InP₀.₆₈₇₅As₀.₃₁₂₅/GaAs interface, pseudomorphic on GaAs(001) by ML-HSE06 + SOC (remark: this method failed a lab check) → valence band lineup (InAs₀.₃₁₂₅P₀.₆₈₇₅ measured from GaAs) -0.04 eV
amorphous silicon zirconium strontium magnesium oxynitride (Zr/(Si+Zr+Sr+Mg) = 0.29, Sr/(Si+Zr+Sr+Mg) = 0.28, Mg/(Si+Zr+Sr+Mg) = 0.09, N/(N+O) = 0.42) by ML-r²SCAN+rVV10 (remark: a learned potential made the glass) → mass density (ρ) 4.18 g/cm³